Predictions of a model fitted to DFT for materials that may not exist (not simulated directly).

ML-r2SCAN with HSE06's shift predicts that non-crystalline As14Sb38Se48 (remark: a learned potential made the glass; this method failed a lab check) has a predicted optical band gap Eg from the Tauc plot of 1.05 eV. ML-r2SCAN with HSE06 band edges predicts that the 3C-SiC(100)–MoIr3 interface (remark: this method failed a lab check) has an electron Schottky barrier of 0.76 eV. ML-HSE06 gives Ga4ScEuTb2S12 in Cmm2 (remark: 4f levels left out) a predicted bandgap of 1.18 eV. ML-r²SCAN gives the (001) surface of CaZn3B2TeS6 in P1 a valence band maximum below the vacuum level of 5.84 eV. ML-HSE06 predicts that interstitial K in K3TcH8 in I-42m (remark: further charges may be stable) has a (+1/0) defect level above the top of the valence band of 3.42 eV. ML-r²SCAN gives non-crystalline Al0.55Si0.26La0.12Hf0.07O0.731N0.623 (remark: a learned potential made the glass) a static relative permittivity εr of 12.1. ML-r2SCAN+rVV10 gives non-crystalline (Bi2O3)0.593(Ta2O5)0.177(HfO2)0.23 (remark: a learned potential made the glass) a modulus of elasticity in tension of 61 GPa. ML-r²SCAN gives Zr3FeRh2 in I4mm a bulk resistivity at room temperature of 25.2 micro-ohm cm. ML-r²SCAN predicts that a neutral missing gold atom (v_Au) in Au3Cu in P42/mnm (μ_Au at the Au-rich limit) has a defect formation enthalpy ΔHf of 0.58 eV. ML-r²SCAN gives the (110) face of Al2Si2O7 in C2/c a surface formation energy of 1.21 J/m^2. ML-r²SCAN predicts that Mg4Y5 in P63/mcm has a G-modulus of 22.4 GPa. ML-r2SCAN+rVV10 with HSE06 band edges predicts that Co(0001) on top of zircon-structured YVO4(100) has an electron Schottky barrier of 0.44 eV. ML-r²SCAN gives IrCoSb6 in Pn-3 a valence-band hole effective mass of 0.170 m_0. ML-r2SCAN+U predicts that Ca2TiWO6 in C2/m has a G-modulus of 82 GPa. ML-r²SCAN gives CdYbCN2F2 in Cm a predicted bandgap of 0.07 eV. ML-r2SCAN+rVV10 predicts that the (001) face of RuI32As7P24 in P1 has a surface formation energy of 0.16 J/m^2. ML-r2SCAN+rVV10 gives the (100) face of Sc2GeSe4 in C2/m a valence band maximum below the vacuum level of 5.18 eV. ML-r²SCAN gives AlZnPS in Pna21 (300 K) an isotopically pure lattice thermal conductivity of 17.1 W/(m·K). ML-r²SCAN gives the GaN(10-10)–ScCo interface an interfacial energy of 0.15 J/m^2. ML-r²SCAN gives the (201) face of KSb2O8P in C2 a valence band maximum below the vacuum level of 6.47 eV. ML-r2SCAN+rVV10 predicts that monolayer MoSi2N4 on Td-MoTe2 has an unrelaxed work of adhesion of 0.27 J/m^2. ML-r²SCAN predicts that crystalline Ta3MoN4 deposited on a-ZrO2 (remark: a learned potential made the glass; this method failed a lab check) has an effective work function of 4.44 eV. ML-r²SCAN predicts that the (100) face of C12H12BIN2O3 in P-1 (from the bulk band edges) has a valence band maximum below the vacuum level of 5.50 eV. ML-r²SCAN predicts that non-crystalline Si0.37Al0.34Ta0.29O1.802N0.115 (remark: a learned potential made the glass) has an E_form of -2.84 eV atom⁻¹. ML-r²SCAN gives TlGd in Pm-3m a G-modulus of 20.6 GPa. ML-r²SCAN predicts that MoN on 3C-SiC(110) has an interfacial energy of -2.05 J/m^2. ML-r2SCAN with HSE06 band edges predicts that Sn on As's site in CoAs3 in Im-3 (in the growth that favours it most) (remark: further charges may be stable) has a defect formation energy at mid-gap of 0.01 eV. ML-r²SCAN gives RuCrLaSi2 in I-4m2 a plasma frequency of 3.05 eV. ML-r²SCAN gives the (116) face of MgSr4Ca11O16 in I4/mmm a surface formation energy of 0.80 J/m^2. an ML model of a learned potential gives non-crystalline (Al2O3)0.336(SiO2)0.601(La2O3)0.063 a ρ of 2.92 g/cm³. ML-r²SCAN predicts that the InAs(100)–Au interface has an interfacial energy of 0.51 J/m^2. ML-r²SCAN gives ZnSbF5 in C2/c a G-modulus of 17.8 GPa.